Output of a DFT surrogate (not calculations).

We ran ML-r²SCAN on BaSrLaV<sub>2</sub>O<sub>8</sub> (R3m) and found that its effective mass of conduction electrons within the a–b plane is 2.6 m_0.

When RbBa<sub>2</sub>AcF<sub>8</sub> (I-4m2) is calculated with ML-r²SCAN, the effective mass of conduction electrons within the a–b plane is 0.5 m_0.

We ran ML-r²SCAN+rVV10 on Na<sub>2</sub>ReI<sub>6</sub> (R-3) and found that its effective mass of conduction electrons within the a–b plane is 2.8 m_0.

When CeO2 (I41/amd) is calculated with ML-r²SCAN, the effective mass of conduction electrons within the a–b plane is 16 m_0.

We ran ML-r²SCAN on KBaSbO<sub>4</sub> (I4mm) and found that its effective mass of conduction electrons within the a–b plane is 0.4 m_0.

When AsTeCl (P6<sub>3</sub>mc) is calculated with ML-r²SCAN+rVV10, the effective mass of conduction electrons within the a–b plane is 0.20 m_0.

We ran ML-r²SCAN on Sc3CrCoBi3O12 (P3221) and found that its effective mass of conduction electrons within the a–b plane is 2.7 m_0.

We ran ML-r²SCAN+U on NbCrAg2MoS6O4 (P42nm) and found that its effective mass of conduction electrons within the a–b plane is 2.8 m_0.

When Na<sub>4</sub>Np<sub>3</sub>CeS<sub>8</sub> (R-3m) is calculated with ML-r²SCAN, the effective mass of conduction electrons within the a–b plane is 0.5 m_0.

When K3Cu2Cl9 (P-3m1) is calculated with ML-r²SCAN, the effective mass of conduction electrons within the a–b plane is 0.5 m_0.

When K<sub>3</sub>Bi<sub>2</sub>Cl<sub>9</sub> (P-3m1) is calculated with ML-r²SCAN+rVV10, the effective mass of conduction electrons within the a–b plane is 0.7 m_0.

When NaNbCl<sub>6</sub> (R3m) is calculated with ML-r²SCAN+U+rVV10, the effective mass of conduction electrons within the a–b plane is 4 m_0.

We ran ML-r²SCAN+rVV10 on Tl2Mg2InCl7 (I4/mmm) and found that its effective mass of conduction electrons within the a–b plane is 0.5 m_0.

When Rb<sub>2</sub>GeCl<sub>5</sub>F (I4mm) is calculated with ML-r²SCAN+rVV10, the effective mass of conduction electrons within the a–b plane is 0.5 m_0.

We ran ML-r²SCAN on La8GaSbW9O43 (R3) and found that its effective mass of conduction electrons within the a–b plane is 5 m_0.

When CuBe2O3 (P42/mmc) is calculated with ML-r²SCAN+U, the effective mass of conduction electrons within the a–b plane is 3 m_0.